Learned estimates of DFT results

Crystal, Theory, Remark, Work of adhesion (at most twice the metal's surface energy) [J/m²]
Pb (001)–RuO2 (100) (rutile type) interface, ML-r2SCAN+rVV10, this method failed a lab check, 0.93
Ca (111)–V2C (111) (ζ-Fe2N type) interface, ML-r2SCAN+rVV10, this method failed a lab check, 1.12
Tl (0001)–TaB (111) (CrB type) interface, ML-r2SCAN+rVV10, this method failed a lab check, 0.92
TiN (001)–LiYF4 (112) (scheelite type) interface, ML-r2SCAN+rVV10, this method failed a lab check, 0.63
TiAl(101) on LaScO3(001) (orthorhombic perovskite structure), ML-r2SCAN+rVV10, this method failed a lab check, 1.81
Re (0001)–PbO (001) (litharge type) interface, ML-r2SCAN+rVV10, this method failed a lab check, 0.95
CoAl (110)–WSi2 (001) (molybdenum disilicide type) interface, ML-r2SCAN+rVV10, this method failed a lab check, 3.80
Cu3Au(111) on ZrO2(−111) (baddeleyite structure), ML-r2SCAN+rVV10, this method failed a lab check, 0.91
Sn (100)–Sr-terminated SrSnO3 (010) (orthorhombic perovskite type) interface, ML-r2SCAN+rVV10, this method failed a lab check, 0.65
Cd (0001)–Li3PO4 (010) (lithiophosphate type) interface, ML-r2SCAN+rVV10, this method failed a lab check, 0.364
Ir (001)–PtCoO2 (01−12) (delafossite type) interface, ML-r2SCAN+rVV10, this method failed a lab check, 3.01
Au (001)–BaWO4 (101) (scheelite type) interface, ML-r2SCAN+rVV10, this method failed a lab check, 0.492
Bi (0001)–Zr-terminated ZrB2 (0001) (aluminium diboride type) interface, ML-r2SCAN+rVV10, this method failed a lab check, 0.61
Ba (110)–Sn-terminated Zr2SnC (0001) (211 MAX type) interface, ML-r2SCAN+rVV10, this method failed a lab check, 0.79
Mg (0001)–MoN (0001) (δ-MoN type) interface, ML-r2SCAN+rVV10, this method failed a lab check, 1.38
Au (111)–N-terminated Ti3AlN (111) (antiperovskite type) interface, ML-r2SCAN+rVV10, this method failed a lab check, 2.15
Ni (001)–RhSi (110) (FeSi type) interface, ML-r2SCAN+rVV10, this method failed a lab check, 3.90
Ir(001) on Y2Si2O7(110) (thortveitite structure), ML-r2SCAN+rVV10, this method failed a lab check, 1.39
Al (001)–PtSi (210) (MnP type) interface, ML-r2SCAN+rVV10, this method failed a lab check, 2.05
Ba(110) on YVO4(100) (zircon structure), ML-r2SCAN+rVV10, this method failed a lab check, 0.77
Pd (001)–CaO (110) (rock salt type) interface, ML-r2SCAN+rVV10, this method failed a lab check, 1.84
Co (0001)–LiGaO2 (010) (β-NaFeO2 type) interface, ML-r2SCAN+rVV10, this method failed a lab check, 1.56
Rh (001)–La2SiO5 (100) (X1 oxyorthosilicate type) interface, ML-r2SCAN+rVV10, this method failed a lab check, 1.38
CuPd (110)–TiN (001) (rock salt type) interface, ML-r2SCAN+rVV10, this method failed a lab check, 2.47